Estimates for ideal, clean interfaces

| Compound | Functional | Remark | Result |
|---|---|---|---|
| Mg2PN3(100) (Cmc21)/LiO(0001) (P63/mmc) | ML-estimated r²SCAN+rVV10 | - | interface separation energy 1.23 J/m^2 |
| NdSe(100) (Fm-3m)/FeAl6(100) (Cmcm) | ML-estimated r²SCAN+rVV10 | - | interface separation energy 1.42 J/m^2 |
| quartz-type SiO2(0001)–Cd(0001) interface | ML-estimated r²SCAN+rVV10 | this method failed a lab check: a work of adhesion's change between two substrates | work of interfacial separation per unit area 0.23 J/m^2 |
| Hf2S(0001) (P63/mmc)/HfIr3(100) (Pm-3m) | ML-estimated r²SCAN+rVV10 | - | interface separation energy 6.67 J/m^2 |
| OsO2(110)–Sn(100) interface | ML-estimated r²SCAN+rVV10 | this method has passed no lab check, and failed one on pairs that react | work of interfacial separation per unit area 1.79 J/m^2 |
| MoP(10-10) (P-6m2)/WS2(0001) (P63/mmc) | ML-estimated r²SCAN+rVV10 | this method failed a lab check: work of separation | interface separation energy 0.32 J/m^2 |
| NbO(100) (Pm-3m)/Ba4Sb2O(001) (I4/mmm) | ML-estimated r²SCAN+rVV10 | this method failed a lab check: work of separation | interface separation energy 0.94 J/m^2 |
| Fm-3m Al(110) on I4/mmm WSi2(101) | ML-estimated r²SCAN+rVV10 | - | interface separation energy 2.24 J/m^2 |
| ScGe(111) (Cmcm)/Sr2PdO3(001) (Immm) | ML-estimated r²SCAN+rVV10 | this method failed a lab check: work of separation | interface separation energy 0.88 J/m^2 |
| P4/nmm ZrS(001) on Immm Rb2PtS2(011) | ML-estimated r²SCAN+rVV10 | this method failed a lab check: work of separation | interface separation energy 0.32 J/m^2 |
| NiGe(001) (Pnma)/PdGa(100) (P213) | ML-estimated r²SCAN+rVV10 | - | interface separation energy 2.23 J/m^2 |
| Pm-3m Ti3InN(111) on Cmmm BiTi8O7(010) | ML-estimated r²SCAN+rVV10 | - | interface separation energy 2.63 J/m^2 |